# Output of a DFT surrogate for known or invented materials (not simulated directly)

VK₃O₃Se (space group R3c) / ML-r²SCAN / m_h* (ab plane) 17.7 m_e
Li₂K₂TeS (space group P4mm) / ML-r²SCAN+rVV10 / m_h* (ab plane) 0.67 m_e
Fr2PaSbO6 (space group R-3) / ML-r²SCAN / m_h* (ab plane) 2.54 m_e
SrH₂Se₂ (space group P3̄1m) / ML-r²SCAN / m_h* (ab plane) 1.46 m_e